Machine-learning estimates, not calculations

{"formula": "MgCu2-type YNi₂ (110) on a silica (100) (P4₁2₁2) substrate", "xc": "surrogate r2SCAN+rVV10", "remark": "this method failed a lab check: work of separation", "interface separation energy [J m⁻²]": 3.9}
{"formula": "face-centered cubic platinum (111) on a matlockite-type neodymium oxychloride (001) substrate", "xc": "surrogate r2SCAN+rVV10", "remark": "this method failed a lab check: work of separation", "interface separation energy [J m⁻²]": 0.55}
{"formula": "cubic yttrium monoselenide (100) on a cubic Pd₃Sn (100) substrate", "xc": "surrogate r2SCAN+rVV10", "interface separation energy [J m⁻²]": 2.72}
{"formula": "orthorhombic Pd₃B (110) on a tetragonal tungsten disilicide (001) substrate", "xc": "surrogate r2SCAN+rVV10", "interface separation energy [J m⁻²]": 3.8}
{"formula": "tetragonal Nb₅Ge₃ (110) on a trigonal germanium dioxide (101̄0) substrate", "xc": "surrogate r2SCAN+rVV10", "remark": "this method failed a lab check: work of separation", "interface separation energy [J m⁻²]": 3.37}
{"formula": "cubic ruthenium aluminide (100) on an orthorhombic antimony selenide (100) substrate", "xc": "surrogate r2SCAN+rVV10", "remark": "this method failed a lab check: work of separation", "interface separation energy [J m⁻²]": 3.05}
{"formula": "NaCl-type PaAs (100) on a tetragonal BaCu₂O₂ (001) substrate", "xc": "surrogate r2SCAN+rVV10", "remark": "this method failed a lab check: work of separation", "interface separation energy [J m⁻²]": 2.31}
{"formula": "face-centered cubic rhodium (110) on a rhombohedral RbDyO₂ (0001) substrate", "xc": "surrogate r2SCAN+rVV10", "remark": "this method failed a lab check: work of separation", "interface separation energy [J m⁻²]": 0.56}